## HfGa$_3$ contact on Ga$_2$AsP(001)
ML-r²SCAN with HSE06 band edges results
remark: this method failed a lab check
n-type barrier height: 1.00 eV

## HfW2 on Ge(111)
ML-r²SCAN with HSE06 band edges results
remark: this method failed a lab check
n-type barrier height: 0.48 eV

## TiIr$_3$ contact on Cd$_2$SeTe(110)
ML-r²SCAN with HSE06 band edges results
remark: this method failed a lab check
n-type barrier height: -0.14 eV

## HfRh3 on AlGaSb2(001)
ML-r²SCAN with HSE06 band edges results
remark: this method failed a lab check
n-type barrier height: 0.57 eV

## ScRh$_3$ contact on α-Ga$_2$O$_3$(11$\bar{2}$0)
ML-r²SCAN with HSE06 band edges results
remark: this method failed a lab check
n-type barrier height: 0.59 eV

## Hf$_2$Ga$_3$ contact on GaSb(110)
ML-r²SCAN with HSE06 band edges results
remark: this method failed a lab check
n-type barrier height: 0.31 eV

## LaRh$_2$ contact on c-BN(001)
ML-r²SCAN with HSE06 band edges results
remark: this method failed a lab check
n-type barrier height: 3.88 eV

## PdBi2 on ZnO(10-10)
ML-r²SCAN with HSE06 band edges results
remark: this method failed a lab check
n-type barrier height: 0.02 eV